# Approximate values from a learned model for materials that may not exist (not first-principles results)

Calculations on an orthorhombic Al$_{2}$CuPO$_{4}$(010) slab (Pmn2$_{1}$) with ML-r²SCAN+rVV10 yield a VBM depth below vacuum of 5.15 eV.
With ML-r²SCAN, we obtain for a (100)-oriented surface of cubic lithium copper sulfide (LiCuS) (F$\bar{4}$3m) (from the bulk band edges) a VBM depth below vacuum of 3.80 eV.
Calculations on the CuAu(101)/cubic perovskite-structured potassium tantalate (110) interface with ML-r²SCAN+rVV10 (remark: this method failed a lab check) yield a W$_{sep}$ of 0.71 J m⁻².
Calculations on diffusion of interstitial zinc in hexagonal zinc telluride (ZnTe) (P6$_{3}$mc) (ion charge: 2, path: the easiest) with ML-r²SCAN on a learned potential's paths yield a barrier height for migration of 0.33 eV.
Calculations on amorphous Ga30Si19Se51 with an ML model of a learned potential yield a specific mass of 4.11 g/cm3.
With ML-DD-r²SCANH with spin-orbit coupling, we obtain for triclinic C$_{11}$H$_{12}$CuMoN$_{2}$O$_{9}$P$_{2}$ (P$\bar{1}$) an estimated band gap of 4.65 eV.
Calculations on Nb9V3Te16Se8 (P21/c) with ML-vdW-DF3-opt2 yield an estimated band gap of 0.00 eV.
Calculations on Pd dissolved in Co at 800 K with ML-r²SCAN yield a free energy of solute segregation to grain boundaries of -0.31 eV.